Output of a DFT surrogate for materials that may not exist (not first-principles results)

[ML-r2SCAN with HSE06 band edges] interface between Zr3Cu4Si2 and GaAs(001) (remark: this method failed a lab check): electron Schottky barrier = 0.53 eV
[ML-r2SCAN+rVV10] hexagonal Cr2AlC(10-10) covered by tetragonal SrMoO4(101) (remark: this method failed a lab check): W_sep = 0.77 J/m^2